# Output of a DFT surrogate for known or invented materials

cubic Fe6GaSn in Fm-3m by ML-r2SCAN → reflectance (650 nm) 59.9 %
tetragonal Zr4ScFe3 in P4/mmm by ML-r2SCAN → reflectance (650 nm) 54.5 %
monoclinic Ba5Pd2Au5 in C2/m by ML-r2SCAN → reflectance (650 nm) 44.0 %
LaAg2Al3 in R-3m by ML-r2SCAN → reflectance (650 nm) 60.3 %
orthorhombic YZrIr in Pnma by ML-r2SCAN → reflectance (650 nm) 46.2 %
cubic Zr6PdZn in Pm-3 by ML-r2SCAN → reflectance (650 nm) 69.5 %
monoclinic Hf4MnZn3Ni4Rh12 in C2 by ML-r2SCAN → reflectance (650 nm) 56.8 %
orthorhombic La2ScPd3Al4 in Cmmm by ML-r2SCAN → reflectance (650 nm) 59.8 %
orthorhombic Li2RuB in Amm2 by ML-r2SCAN → reflectance (650 nm) 49.0 %
Ti2Nb3Sn2 in C2/m by ML-r2SCAN → reflectance (650 nm) 55.4 %
tetragonal Ca3LaMg4 in P4/mmm by ML-r2SCAN → reflectance (650 nm) 59.6 %
triclinic La6Ge3Te2P7 in P-1 by ML-r²SCAN+rVV10 → reflectance (650 nm) 36.4 %
hexagonal LaBa2 in P6_3/mmc by ML-r2SCAN → reflectance (650 nm) 61.5 %
tetragonal Ni6GaSe2 in I4mm by ML-r2SCAN → reflectance (650 nm) 66.3 %
monoclinic In8BiAs7O8 in C2/m by ML-r2SCAN → reflectance (650 nm) 31.5 %
tetragonal Sr2ZrAg in P4/mmm by ML-r2SCAN → reflectance (650 nm) 58.8 %
rhombohedral Ta2Zr3P2Bi4 in R-3m by ML-r²SCAN+rVV10 → reflectance (650 nm) 52.8 %
orthorhombic Na3NpMn3Te9 in Pccm by ML-r2SCAN → reflectance (650 nm) 31.8 %
monoclinic Y3Mo4Al7 in C2/m by ML-r2SCAN → reflectance (650 nm) 55.1 %
orthorhombic HfNiSn2 in Cmcm by ML-r2SCAN → reflectance (650 nm) 56.7 %
orthorhombic ordered LaSb0.75As0.25 in Cmmm by ML-r²SCAN+rVV10 → reflectance (650 nm) 34.8 %
tetragonal VPdCo2 in P4/mmm by ML-r2SCAN → reflectance (650 nm) 68.3 %
tetragonal Dy2Co3CuGe4 in P-4m2 by ML-r2SCAN → reflectance (650 nm) 48.5 %
monoclinic ordered Zr0.5Ti1.5N in C2/m by ML-r2SCAN → reflectance (650 nm) 50.8 %